Calculated results with some random noise added

Formula; Symmetry; Case; Method; Result
GaN; -; vacancy-assisted As on N sites (with V_N) in charge state +1, wurtzite; approximate r2SCAN; migration enthalpy (in all three dimensions) 4.96 eV
rutile SnO2; P42/mnm; Al_Sn-Ga_Sn pair; approximate HSE06; defect-pair binding energy for Al_Sn(0) + Ga_Sn(-1) → Al_Sn–Ga_Sn(-1) 0.18 eV